These calculated values have been blurred a little, so none is exact

Al2O3, Ga(i) with charge +3, corundum by approximate r2SCAN → migration energy (in all three dimensions) 3.21 eV
C54 TiSi2, Sn on Ti moving with a neighbouring V_Ti by approximate r2SCAN → migration energy (along [1 0 1]) 4.1 eV
C in Fd-3m, vanadium migration by the interstitial mechanism, diamond-cubic, charge 0, unpaired electrons: 1 by approximate r2SCAN meta-GGA → energy barrier for three-dimensional migration 2.19 eV
TiO2 in P42/mnm, Ca migration by the interstitial mechanism, rutile, charge +2 by approximate HSE06 (remark: The test that the top is a first-order saddle didn't settle) → diffusion barrier (along [0 0 1]) 1.92 eV
β-Si3N4, As interstitial in the -1 charge state by approximate r2SCAN → hopping barrier for long-range diffusion (along [0 0 1]) 0.24 eV
CaF2, -2 state of S on interstitial sites, fluorite-type by approximate r2SCAN (remark: r2SCAN's barrier changed by -0.87 eV from the smaller supercell to the larger, so it may not be converged in the cell's size; In r2SCAN a form with the displaced host atom further from the guest, or the host further rearranged, lies up to 0.8 eV below the lowest compact form; The lowest form's or the saddle's largest moves, in the smaller cell and then in HSE06, add up to over 0.8 Å, so HSE06's value is less sure) → migration energy (within the (1 1 1) plane) 0.23 eV
polar orthorhombic HfO2, Fe in interstitial configuration carrying total charge 0, unpaired electrons: 2 by approximate r2SCAN → kinetic barrier to long-range diffusion (along [0 0 1]) 1.49 eV
CdTe, Si_Cd–V_Cd pair, q = 0, zinc-blende by approximate r2SCAN → migration energy (in all three dimensions) 1.84 eV